# Properties predicted by machine learning for materials that may not exist (not first-principles results)

| Formula | Space group | System | Method | Remark | Result |
|---|---|---|---|---|---|
| BaGeIrMg2 | #123 | - | ML-PBEsol | - | modulus of rigidity (G) 33.3 GPa |
| MnFe4Ga | P-3m1 | (01-13) surface | ML-r2SCAN | - | surface energy σ 2.09 J m-2 |
| 42.4Al2O3–40SiO2–17.6P2O5 glass (mol%) | - | - | ML-r2SCAN+rVV10 | a learned potential made the glass | formation energy per atom (E_form) -2.94 eV per atom |
| LaOSbZn | #129 | evaluated at temperature T = 300 K | ML-r2SCAN | - | κL (isotopically pure) 3.5 W/m-K |